monoclinic MoTaB2 [#8] was studied in ML-r²SCAN, where its Fermi-surface rms average of vF equals 6.10 ×10⁵ m/s.
Within ML-r²SCAN, La2YMgC [P4/mmm] is found to have a Fermi-surface rms average of vF of 2.99 ×10⁵ m/s.
Within ML-r²SCAN, SPd2In [Cmcm] is found to have a Fermi-surface rms average of vF of 4.87 ×10⁵ m/s.
Within ML-r²SCAN, tetragonal Au3CuHf8 [#123] is found to have a Fermi-surface rms average of vF of 4.62 ×10⁵ m/s.
Mg4Ti3Zn2InGa7 [Pmm2] was studied in ML-r²SCAN, where its Fermi-surface rms average of vF equals 4.97 ×10⁵ m/s.
tetragonal Pt3Pd11Ni2CoFeHf14 [#115] was studied in ML-r²SCAN, where its Fermi-surface rms average of vF equals 3.55 ×10⁵ m/s.
orthorhombic GaNb6Ca [#63] was studied in ML-r²SCAN, where its Fermi-surface rms average of vF equals 3.30 ×10⁵ m/s.
monoclinic Zr2AuTe2 [#15] was studied in ML-r2SCAN+rVV10, where its Fermi-surface rms average of vF equals 2.94 ×10⁵ m/s.
tetragonal Au4SnBa5 [#87] was studied in ML-r2SCAN+rVV10, where its Fermi-surface rms average of vF equals 3.84 ×10⁵ m/s.
Within ML-r²SCAN, rhombohedral Sc8C4Sb [#166] is found to have a Fermi-surface rms average of vF of 2.42 ×10⁵ m/s.
Within ML-r²SCAN, hexagonal PtRhAu6 [#187] is found to have a Fermi-surface rms average of vF of 5.49 ×10⁵ m/s.
orthorhombic Cr5Ga4Zn [#47] was studied in ML-r²SCAN, where its Fermi-surface rms average of vF equals 3.56 ×10⁵ m/s.
Within ML-r²SCAN, Ti4CdAuN2 [P-6m2] is found to have a Fermi-surface rms average of vF of 3.12 ×10⁵ m/s.
orthorhombic Zn5AgY2 [#63] was studied in ML-r²SCAN, where its Fermi-surface rms average of vF equals 4.49 ×10⁵ m/s.
Within ML-r²SCAN, monoclinic RuMn2S4 [#8] is found to have a Fermi-surface rms average of vF of 2.02 ×10⁵ m/s.
Within ML-r²SCAN, monoclinic PtPd3Sc [#12] is found to have a Fermi-surface rms average of vF of 4.04 ×10⁵ m/s.
Within ML-r²SCAN, Sc2Ga3CuAgRh2 [P21/m] is found to have a Fermi-surface rms average of vF of 4.42 ×10⁵ m/s.
orthorhombic Sn5Ag4Ba2 [#71] was studied in ML-r²SCAN, where its Fermi-surface rms average of vF equals 6.40 ×10⁵ m/s.
Rb8Ra3As2N3 [P-3m1] was studied in ML-r²SCAN, where its Fermi-surface rms average of vF equals 1.64 ×10⁵ m/s.
Within ML-r²SCAN, orthorhombic AuCu2Si [#25] is found to have a Fermi-surface rms average of vF of 10.0 ×10⁵ m/s.
PdNi3Ge2 [Pmc21] was studied in ML-r²SCAN, where its Fermi-surface rms average of vF equals 4.71 ×10⁵ m/s.
Hf3Au4Si2 [P-62m] was studied in ML-r²SCAN, where its Fermi-surface rms average of vF equals 3.68 ×10⁵ m/s.
monoclinic Th4B2C5 [#12] was studied in ML-r²SCAN, where its Fermi-surface rms average of vF equals 4.18 ×10⁵ m/s.
Within ML-r2SCAN+rVV10, tetragonal CdLaSb2 [#129] is found to have a Fermi-surface rms average of vF of 8.0 ×10⁵ m/s.
La4PtPd3 [Cmc21] was studied in ML-r²SCAN, where its Fermi-surface rms average of vF equals 4.68 ×10⁵ m/s.
Within ML-r²SCAN, tetragonal PtGa2Cu9 [#123] is found to have a Fermi-surface rms average of vF of 8.3 ×10⁵ m/s.
Within ML-r²SCAN, orthorhombic Ru6Hf5Sb [#71] is found to have a Fermi-surface rms average of vF of 3.69 ×10⁵ m/s.
Within ML-r²SCAN, NbWPt4 [F-43m] is found to have a Fermi-surface rms average of vF of 3.39 ×10⁵ m/s.
Within ML-r²SCAN, tetragonal Sn4La3Ba2 [#129] is found to have a Fermi-surface rms average of vF of 2.05 ×10⁵ m/s.
Within ML-r²SCAN, orthorhombic SnP2 [#65] is found to have a Fermi-surface rms average of vF of 9.0 ×10⁵ m/s.
Within ML-r²SCAN, MnRuPdSi [F-43m] is found to have a Fermi-surface rms average of vF of 5.76 ×10⁵ m/s.
Within ML-r²SCAN, Ga12PdAu3 [Pmmm] is found to have a Fermi-surface rms average of vF of 9.1 ×10⁵ m/s.